Machine-learning estimates, not calculations

According to ML-r2SCAN+rVV10, PdSi(011) [Pnma] covered by Sn(110) [I4₁/amd] has a work of separation of 1.53 J m-2.
According to ML-r2SCAN+rVV10, Co(0001) on top of Sn-terminated CaSnO₃(010) (remark: this method failed a lab check: a work of adhesion's change between two substrates) has a work of separation of 1.99 J m-2.
According to ML-r2SCAN+rVV10, ZrO₂(001) [P4₂/nmc] covered by Pt(111) [Fm3̄m] (remark: this method failed a lab check: work of separation) has a work of separation of 1.42 J m-2.
At the ML-r2SCAN+rVV10 level, LaNi₂(110) [Fd3̄m] covered by VRh₃(100) [Pm3̄m] shows a work of separation of 3.88 J m-2.
At the ML-r2SCAN+rVV10 level, Sr₄P₂O(110) [I4/mmm] covered by NiSi(011) [Pnma] (remark: this method failed a lab check: work of separation) shows a work of separation of 1.18 J m-2.
According to ML-r2SCAN+rVV10, LiCl(100) [Fm3̄m] covered by SrNb₄O₆(001) [P4/mmm] (remark: this method failed a lab check: work of separation) has a work of separation of 0.84 J m-2.
According to ML-r2SCAN+rVV10, Pd₇Se₂(101̄) [P2₁/c] covered by Pb(100) [Fm3̄m] has a work of separation of 1.99 J m-2.
According to ML-r2SCAN+rVV10, PtF₄(010) [Fdd2] covered by ScRh₃(100) [Pm3̄m] (remark: this method failed a lab check: work of separation) has a work of separation of 4.97 J m-2.
At the ML-r2SCAN+rVV10 level, Pm-3m Ni3Si(111) on Pm-3m TmAu(111) shows a work of separation of 3.18 J m-2.
At the ML-r2SCAN+rVV10 level, Rh(110) [Fm3̄m] covered by TmIn₃(110) [Pm3̄m] shows a work of separation of 3.83 J m-2.
At the ML-r2SCAN+rVV10 level, Fm-3m Ac(111) on R3m BaTiO3(11-20) (remark: this method failed a lab check: work of separation) shows a work of separation of 1.55 J m-2.
According to ML-r2SCAN+rVV10, RbSmS₂(0001) [R3̄m] covered by TaO₂(110) [P4₂/mnm] (remark: this method failed a lab check: work of separation) has a work of separation of 0.31 J m-2.
According to ML-r2SCAN+rVV10, LiBr(110) [Fm3̄m] covered by CaSnO₃(001) [Pnma] has a work of separation of 1.13 J m-2.
At the ML-r2SCAN+rVV10 level, Cu₂GeTe₃(010) [Imm2] covered by Co₂Al₉(001) [P2₁/c] shows a work of separation of 1.25 J m-2.
At the ML-r2SCAN+rVV10 level, MoP(101̄0) [P6̄m2] covered by AuSn₄(001) [Ccce] shows a work of separation of 1.29 J m-2.
At the ML-r2SCAN+rVV10 level, Ir(111) on top of YAlO₃(001) (remark: this method failed a lab check: a work of adhesion's change between two substrates) shows a work of separation of 1.59 J m-2.
At the ML-r2SCAN+rVV10 level, CrI₃(0001) [R3̄] covered by MgCl₂(0001) [P3̄m1] shows a work of separation of 0.19 J m-2.
At the ML-r2SCAN+rVV10 level, Ag(001) on top of CaWO₄(001) (remark: this method failed a lab check: a work of adhesion's change between two substrates) shows a work of separation of 0.5 J m-2.
According to ML-r2SCAN+rVV10, SrSe(100) [Fm3̄m] covered by Ni(100) [Fm3̄m] (remark: this method failed a lab check: work of separation) has a work of separation of 1.28 J m-2.
At the ML-r2SCAN+rVV10 level, Fd-3m Ge(111) on I41/amd YPO4(100) shows a work of separation of 0.7 J m-2.
According to ML-r2SCAN+rVV10, ZnO(112̄0) [P6₃mc] covered by LaCrO₃(001) [Pnma] has a work of separation of 1.57 J m-2.
At the ML-r2SCAN+rVV10 level, Fm-3m TaN(100) on Pm-3m YZn(100) shows a work of separation of 2.81 J m-2.
According to ML-r2SCAN+rVV10, BaSe₃(100) [P4̄2₁m] covered by K₂SnCl₆(111) [Fm3̄m] has a work of separation of 0.25 J m-2.
According to ML-r2SCAN+rVV10, MgAl₂C₂(0001) [P3̄m1] covered by ZnWO₄(110) [P2/c] has a work of separation of 1.86 J m-2.